Approximate values: calculated results with some random noise added.

In the case of the ZnxMg1−xTe (x = 0.8125)/HgxCd1−xSe (x = 0.0625) heterojunction (substrate: Hg0.0625Cd0.9375Se(110)), the band offset VBM(first layer) − VBM(second layer) from approximate HSE06 + spin-orbit coupling is 0.57 eV.
Next is cubic RuSi (100)/rhombohedral Ga3PO7 (11-20), where approximate r2SCAN+rVV10 with HSE06 band edges puts the band offset VBM(film) − VBM(substrate) at about 3.53 eV.
System: a Σ5(210) grain boundary in rhodium with sulfur segregated to interstitial site 1; functional: approximate LDA (VASP, on a learned potential's structure, mesh ang: 32); ΔE_seg per defect: -2.17 eV.
The approximate r2SCAN meta-GGA prediction for the (2+/0) charge transition level above the VBM of Ge on Y's site next to Ge on Y's site in cubic Y2O3 (Ia-3) is 2.67 eV.
If approximate dielectric-dependent hybrid + spin-orbit coupling is used for the Ba0.5Pb0.5Ti0.5Ge0.5O3/BaSnxGe1−xO3 (x = 0.5) heterojunction (substrate: BaSn0.5Ge0.5O3(001)) (remark: this method failed a lab check: barrier for electrons), the resulting band offset CBM(second layer) − CBM(first layer) is -2.1 eV.
Turning to GaS/MoxW1−xSe2 (x = 0.25) bilayer, the approximate r2SCAN+rVV10 with HSE06 band edges band offset CBM(top layer) − CBM(bottom layer) amounts to 0.42 eV.
According to approximate HSE06 hybrid DFT, the (0/−) charge transition level below the CBM for the complex formed by a Se-for-S substitution and a S vacancy in molybdenite (molybdenum disulphide) (No. 194) (remark: Se_S–v_S(-1) has its parts in two layers) equals about 0.2 eV.
The approximate r2SCAN meta-GGA number for the Qd of Au migration by the vacancy mechanism in Al (Fm-3m, fcc, on Al's site, paired with a vacancy of Al) is 1.6 eV.
For reference, the approximate r2SCAN+rVV10 work of adhesion W_adh for rigid separation for monolayer ZrS2 on Pd(111) is about 1.41 J/m^2.
The approximate r2SCAN meta-GGA result for the work of adhesion Wad for rigid separation of the interface between crystalline Pb and a-HfO2 (remark: a learned potential made the glass) is 0.6 J/m^2.
